# Surrogate-model predictions for materials that may not exist (not first-principles results)

With ML-HSE06 on a learned potential's paths, we obtain for vacancy-mediated K self-diffusion in K$_2$Mn$_3$Po$_4$Sn (space group P2$_1$) (ion charge: 2, path: the easiest) a migration energy of 0.53 eV.